Estimates for ideal, clean interfaces

estimated r2SCAN+rVV10 predicts that Pnma BaBr2(100) on P4/mmm K2PtCl4(001) has a work of separation per unit area of 0.14 J/m2. estimated r2SCAN+rVV10 gives TiAl(110) deposited on BiInO3(110) (remark: this method failed a lab check: work of separation) a work of separation per unit area of 1.85 J/m2. estimated r2SCAN+rVV10 predicts that Cmcm ZrGe2(010) on Pnnm In4Se3(010) (remark: this method failed a lab check: work of separation) has a work of separation per unit area of 0.75 J/m2. estimated r2SCAN+rVV10 gives a film of Ba(110) on C(111) (diamond type) (remark: this method failed its lab check) an interface separation energy of 1.22 J/m2. estimated r2SCAN+rVV10 gives PtTe2(0001) deposited on Ta2C(0001) a work of separation per unit area of 2.19 J/m2. estimated r2SCAN+rVV10 predicts that Fm-3m CoSi2(110) on P63/mmc GaS(0001) (remark: this method failed a lab check: work of separation) has a work of separation per unit area of 0.4 J/m2. estimated r2SCAN+rVV10 predicts that Gd2BiO2(103) deposited on Zr5Si3(10-11) has a work of separation per unit area of 2.19 J/m2. estimated r2SCAN+rVV10 gives a film of Sn(100) on thortveitite-structured Y2Si2O7(110) (remark: this method failed a lab check: a work of adhesion's change between two substrates) an interface separation energy of 0.48 J/m2. estimated r2SCAN+rVV10 gives Na2HgO2(001) deposited on cubic CdS(110) a work of separation per unit area of 0.35 J/m2. estimated r2SCAN+rVV10 gives P4/mbm Nb3Si2(110) on Fm-3m Co2FeAl(110) a work of separation per unit area of 4.2 J/m2. estimated r2SCAN+rVV10 gives tetragonal YSi2(001) deposited on ZnSb(010) (remark: this method failed a lab check: work of separation) a work of separation per unit area of 1.18 J/m2. estimated r2SCAN+rVV10 predicts that CaMgC2O6(10-11) deposited on CrSBr(001) has a work of separation per unit area of 0.24 J/m2. estimated r2SCAN+rVV10 predicts that Ni3S2(21-31) deposited on Ga(100) has a work of separation per unit area of 0.92 J/m2. estimated r2SCAN+rVV10 predicts that IrSi(101) deposited on Nb(100) has a work of separation per unit area of 4.4 J/m2. estimated r2SCAN+rVV10 predicts that Ni2B(110) deposited on β-W(111) has a work of separation per unit area of 6.15 J/m2. estimated r2SCAN+rVV10 gives YIr2(111) deposited on YH2(111) a work of separation per unit area of 2.36 J/m2. estimated r2SCAN+rVV10 predicts that FeNi3(110) deposited on LaLuO3(100) (remark: this method failed a lab check: work of separation) has a work of separation per unit area of 2.18 J/m2. estimated r2SCAN+rVV10 gives SrN6(011) deposited on Cu2O(110) a work of separation per unit area of 0.93 J/m2. estimated r2SCAN+rVV10 gives TiS2(0001) deposited on cubic GeTe(100) a work of separation per unit area of 0.41 J/m2. estimated r2SCAN+rVV10 predicts that VB2(10-11) deposited on Sm2O2Se(01-11) (remark: this method failed a lab check: work of separation) has a work of separation per unit area of 1.2 J/m2. estimated r2SCAN+rVV10 predicts that NaInS2(10-14) deposited on Rb2O(110) has a work of separation per unit area of 0.79 J/m2. estimated r2SCAN+rVV10 gives Cu3Ge(100) deposited on Nb2GaC(0001) a work of separation per unit area of 4.2 J/m2. estimated r2SCAN+rVV10 gives CoGe(100) deposited on YB4(001) a work of separation per unit area of 2.84 J/m2. estimated r2SCAN+rVV10 predicts that Nb3Sn(110) deposited on SrSn2As2(0001) has a work of separation per unit area of 2.45 J/m2.